Output of a DFT surrogate for materials that may not exist.

When the (121) surface of Pr2NCl2F (Ibam) is calculated with ML-r2SCAN+rVV10 (remark: 4f levels left out), the ionization potential (IP) is 5.31 eV. We ran ML-r2SCAN+U+rVV10 on TiNbAs2O9F (P4/n) and found that its modulus of rigidity is 50 GPa. We ran ML-r2SCAN on CaNd<sub>2</sub>Ir (R-3m) and found that its E<sub>f</sub> is -0.45 eV atom⁻¹. We ran ML-HSE06 on the H<sub>i</sub> defect in apatite-type SVAP (remark: further charges may be stable) and found that its transition level ε(+/0) measured from the VBM is 3.81 eV. When P21/c TaON(100) on Fm-3m PbS(110) is calculated with ML-r2SCAN+rVV10 (remark: this method failed a lab check), the work of interfacial separation is 0.67 J/m2. We ran ML-r2SCAN+rVV10 on K<sub>3</sub>PaGe<sub>2</sub>Te<sub>6</sub> (C2/m) and found that its E<sub>f</sub> is -0.84 eV atom⁻¹. We ran ML-r2SCAN on MgFe<sub>3</sub>Pt<sub>2</sub> (Pm-3m) and found that its E<sub>f</sub> is -0.29 eV atom⁻¹. When amorphous Ta0.9B0.1O2.4 on SiGe is calculated with ML-r2SCAN with hybrid band edges (remark: a learned potential made the glass; this method failed a lab check), the barrier height for electrons going from SiGe to Ta<sub>0.9</sub>B<sub>0.1</sub>O<sub>2.4</sub> is 0.95 eV. When the Mg<sub>5</sub>Au<sub>4</sub>Zn<sub>4</sub> (310) surface (I4/m) is calculated with ML-r2SCAN, the work function Φ is 4.00 eV. When RbCeV<sub>2</sub>PO<sub>10</sub> (Pmm2) is calculated with ML-r2SCAN and HSE06, the low-frequency dielectric constant is 11.6. When AgInI4 (P2/m) is calculated with ML-r2SCAN+rVV10, the predicted band gap is 0.93 eV. We ran ML-PBEsol on the Va<sub>N</sub><sup>0</sup> defect in LuTi<sub>5</sub>N<sub>3</sub> (C2/m) (nitrogen chemical potential at its upper limit) and found that its E<sub>form</sub> is 4.57 eV. When the junction between NaTaO<sub>3</sub> and CaSnO<sub>3</sub> (substrate: La<sub>0.5</sub>Bi<sub>0.5</sub>AlO<sub>3</sub>(001)) is calculated with an ML model of a dielectric-dependent hybrid+SOC (remark: this method failed a lab check), the barrier height for electrons going from NaTaO<sub>3</sub> to CaSnO<sub>3</sub> is 0.52 eV. We ran ML-HSE06 on N on Se's site in Tl3InSe3 (P-1) (remark: further charges may be stable) and found that its transition level ε(0/−) measured from the VBM is 0.22 eV. When Pd2As on Cd2SeTe(001) is calculated with ML-r2SCAN, the interfacial energy is 0.58 J/m2. When Y<sub>12</sub>Cu<sub>6</sub>Pb (Im-3) is calculated with ML-r2SCAN+rVV10, the predicted band gap is 0.00 eV. When SrHfTi<sub>2</sub>O<sub>7</sub> (P2<sub>1</sub>/c) is calculated with ML-r2SCAN+rVV10, the modulus of rigidity is 61 GPa. When BaZrSe<sub>2</sub> (R-3m) is calculated with ML-r2SCAN+rVV10, the predicted band gap is 0.00 eV. We ran ML-r2SCAN on ZnBWO4 (P3m1) and found that its E<sub>f</sub> is -1.93 eV atom⁻¹. When Ge<sub>3</sub>Mg<sub>7</sub>Ag<sub>4</sub> (C2/m) is calculated with ML-r2SCAN, the K<sub>0</sub> is 63 GPa. When Y4ThIn (Cmcm) is calculated with ML-r2SCAN, the modulus of rigidity is 26.9 GPa. When CoSb/ZnTe(001) is calculated with ML-r2SCAN with HSE06 band edges (remark: this method failed a lab check), the Schottky barrier height for electrons is 1.43 eV. When the junction between In<sub>0.9375</sub>Ga<sub>0.0625</sub>As<sub>0.5625</sub>P<sub>0.4375</sub> and Al<sub>0.5</sub>Ga<sub>0.5</sub>As<sub>0.1875</sub>Sb<sub>0.8125</sub> (substrate: GaSb(001)) is calculated with ML-HSE06+SOC (remark: this method failed a lab check), the barrier height for electrons going from In<sub>0.9375</sub>Ga<sub>0.0625</sub>As<sub>0.5625</sub>P<sub>0.4375</sub> to Al<sub>0.5</sub>Ga<sub>0.5</sub>As<sub>0.1875</sub>Sb<sub>0.8125</sub> is 1.00 eV. When InGa<sub>8</sub>Cu<sub>2</sub>Hg<sub>3</sub>Ru<sub>6</sub> (Ima2) is calculated with ML-r2SCAN, the K<sub>0</sub> is 131 GPa.